Machine-learned estimates follow: all values approximate what the named method would give, and none is a calculation or measurement. Some random noise has been added.

The surrogate HSE06 result for the pairing energy (isolated neutral defects minus neutral pair, positive if bound) of vanadium at a site normally held by Ge and an extra O atom between lattice sites on neighbouring sites in quartz-type GeO2 is about 3.3 eV.
The table lists the surrogate HSE06 pair binding energy (neutral charge states, negative if unbound) for fluorite CeO2 with the Pd-on-Ce substitution sitting right next to one Au atom in place of a host Ce atom as 0.2 eV.
The surrogate HSE06 value of the defect binding energy (pair and separate parts all uncharged, positive means bound) for a complex of an extra B atom between lattice sites and interstitial C at nearest-neighbour separation in diamond is 5.03 eV.
When Cl on the O sublattice in the first coordination shell of an interstitial Pd atom in wurtzite BeO is treated with surrogate HSE06, the pair dissociation energy (energy needed to split the neutral pair into isolated neutral defects) is -0.26 eV.
The predicted pairwise binding energy for Ni occupying one Si site paired with the V_O defect at nearest-neighbour distance in HfSiO4 (I41/amd) (remark: all defects neutral), using surrogate HSE06, is about 5.42 eV.
For a system consisting of a defect pair in SiGe with one N atom in an interstitial position next to a single Ba atom replacing Si, the surrogate HSE06 binding energy (drop in energy from two distant neutral defects to one neutral pair) is 2.2 eV.
We consider the Sb-on-Ge substitution and Hf at an interstitial site on neighbouring sites in germanium, for which the surrogate HSE06 association energy (energy released on pairing, with all species neutral) is about 0.3 eV.
The surrogate r2SCAN+rVV10 data give the work of separation (relaxed, with the impurity staying on whichever surface gives the lower energy) for the interface between Na(110) and B-ended aluminium diboride-type ZrB2(0001) containing 2.6 B atoms per square nanometre (remark: this method has passed no lab check, and failed one on pairs that react) as 2.2 J/m2.
With the surrogate HSE06 functional, the binding energy (energy released when two neutral defects form a neutral pair) for the nearest-neighbour pair of one Ta atom in place of a host Ge atom and an interstitial Au atom in SiGe (F-43m) works out to 2.9 eV.
[surrogate HSE06] The pair dissociation energy (energy needed to split the neutral pair into isolated neutral defects) for Se occupying one Si site next to In on the Si sublattice in Si (Fd-3m) is about 2.1 eV.
As for a layer of Al3Sc(111) on a substrate of rhombohedral oxyfluoride-type YOF(0001) with H at 1/2 monolayer coverage sandwiched between them (remark: this method failed a lab check: a work of adhesion's change between two substrates), the relaxed work of separation (cost per unit area of detaching the film, with the impurity on the more favourable face) with surrogate r2SCAN+rVV10 comes out at 0.3 J/m².
The surrogate r2SCAN+rVV10 prediction for the work of separation of Cr(110) on Zr-ended 211 MAX-type Zr2SnC(0001) with 12.2 atoms of F per square nanometre trapped beneath the film (remark: this method has passed no lab check, and failed one on pairs that react) is 0.6 J/m2.
Based on surrogate r2SCAN, the interfacial segregation energy for the Au_i defect located at the Si(110)/Mo2C boundary (remark: an idealized interface) is estimated at -2.0 eV.
